A fitted model's guesses for materials that may not exist.

formula & symmetry & method & remark & result \\
\hline
a-Ge$_{18}$As$_{40}$Se$_{42}$ (at.%) & - & ML-r2SCAN+rVV10 & a learned potential made the glass & energy of formation ΔE$_{f}$ -0.05 eV atom⁻¹ \\
Al$_{7}$Sn & #123 & ML-r2SCAN & - & shear elastic modulus 25.9 GPa \\